* WNiB₄ (Pbam, orthorhombic): ML-r2SCAN meta-GGA mean ε2 over 800–2500 nm (interband only, no Drude term) 34.6
* Hg₃NbBi₆ (P3̄1m, trigonal): ML-r²SCAN+rVV10 mean ε2 over 800–2500 nm (interband only, no Drude term) 54.7
* LaNiGaAl (P-3m1): ML-r2SCAN meta-GGA mean ε2 over 800–2500 nm (interband only, no Drude term) 28.4
* Zn₂TiRuO₆ (P4/mmm, tetragonal): ML-r2SCAN meta-GGA mean ε2 over 800–2500 nm (interband only, no Drude term) 2.7
* Fe₄AuAl₁₂ (Im3̄m, cubic): ML-r2SCAN meta-GGA mean ε2 over 800–2500 nm (interband only, no Drude term) 32.0
* In₃Au₄Zn₇ (C2/m, monoclinic): ML-r2SCAN meta-GGA mean ε2 over 800–2500 nm (interband only, no Drude term) 69.8
* ordered Sr₀.₅Ca₀.₅MgAg₂ (R3̄m, rhombohedral): ML-r2SCAN meta-GGA mean ε2 over 800–2500 nm (interband only, no Drude term) 21.9
* Fe₇GeSi₂ (I4/mmm, tetragonal): ML-r2SCAN meta-GGA mean ε2 over 800–2500 nm (interband only, no Drude term) 35.8
* ScAg₁₁Al (C2/m, monoclinic): ML-r2SCAN meta-GGA mean ε2 over 800–2500 nm (interband only, no Drude term) 51.1
* BaMg₄Zn₄ (I4/m, tetragonal): ML-r2SCAN meta-GGA mean ε2 over 800–2500 nm (interband only, no Drude term) 48.8
* YGe₅As₂ (Immm, orthorhombic): ML-r2SCAN meta-GGA mean ε2 over 800–2500 nm (interband only, no Drude term) 30.2
* Au3Pt4 (Immm): ML-r2SCAN meta-GGA mean ε2 over 800–2500 nm (interband only, no Drude term) 52.4
* AgGaTiSe₃ (Cmcm, orthorhombic): ML-r2SCAN meta-GGA mean ε2 over 800–2500 nm (interband only, no Drude term) 12.8
* In₂Ga₅Cu₅Ag₁₂ (Pm, monoclinic): ML-r2SCAN meta-GGA mean ε2 over 800–2500 nm (interband only, no Drude term) 48.9
* Nb₂Ag₁₃Bi₁₂Pd₂₇ (I4, tetragonal): ML-r2SCAN meta-GGA mean ε2 over 800–2500 nm (interband only, no Drude term) 50.2
* Li₃Mg₆In₂Ag₅ (P1, triclinic): ML-r2SCAN meta-GGA mean ε2 over 800–2500 nm (interband only, no Drude term) 43.0